Task: estimate the ML-r2SCAN result for a-HfO₂ with a Pt₃Re metal gate (remark: a learned potential made the glass).
Answer: work per unit area to separate the interface without relaxation 1.66 J m-2

Q: What does ML-r2SCAN give for a-ZrO₂ with an IrY metal gate (remark: a learned potential made the glass)?
A: The work per unit area to separate the interface without relaxation is 3.56 J m-2.

Q: What does ML-r2SCAN give for a-HfO₂ with a crystalline BaNb metal gate, interfacial oxygen 7 nm⁻² (remark: a learned potential made the glass)?
A: The work per unit area to separate the interface without relaxation is 2.71 J m-2.

Q: What does ML-r2SCAN give for Ba3Al on amorphous Al2O3 with 4.5 O/nm² between them (remark: a learned potential made the glass)?
A: The work per unit area to separate the interface without relaxation is 2.35 J m-2.

Q: What does ML-r2SCAN give for a-Al₂O₃ with a largely disordered Al₃Y metal gate (remark: a learned potential made the glass)?
A: The work per unit area to separate the interface without relaxation is 2.20 J m-2.

Q: What does ML-r2SCAN give for a-HfO₂ with a crystalline OsW metal gate (remark: a learned potential made the glass)?
A: The work per unit area to separate the interface without relaxation is 2.78 J m-2.

Q: What does ML-r2SCAN give for a-Al₂O₃ with a HfPt metal gate (remark: a learned potential made the glass)?
A: The work per unit area to separate the interface without relaxation is 3.02 J m-2.

Q: What does ML-r2SCAN give for a-Al₂O₃ with a N₃Hf metal gate (remark: a learned potential made the glass)?
A: The work per unit area to separate the interface without relaxation is 1.61 J m-2.

Q: What does ML-r2SCAN give for a-HfO₂ with a crystalline Rh₃ZrC₄ metal gate, interfacial oxygen 2 nm⁻² (remark: a learned potential made the glass)?
A: The work per unit area to separate the interface without relaxation is 3.09 J m-2.

Task: estimate the ML-r2SCAN result for a-Al₂O₃ with an AuBe metal gate (remark: a learned potential made the glass).
Answer: work per unit area to separate the interface without relaxation 2.15 J m-2

Task: estimate the ML-r2SCAN result for a-Al₂O₃ with a crystalline MoTaN₂ metal gate (remark: a learned potential made the glass).
Answer: work per unit area to separate the interface without relaxation 1.25 J m-2

Task: estimate the ML-r2SCAN result for crystalline Lu on amorphous HfO2 (remark: a learned potential made the glass).
Answer: work per unit area to separate the interface without relaxation 4.74 J m-2